crystal & symmetry & theory & hole density-of-states effective mass [m_e] \\
\hline
K$_3$VBAs$_3$Se$_4$O$_{18}$ & R$\bar{3}$m, rhombohedral & ML-r2SCAN & 10.4 \\
K$_2$TlSbF$_6$ & R3, rhombohedral & ML-r2SCAN & 3.74 \\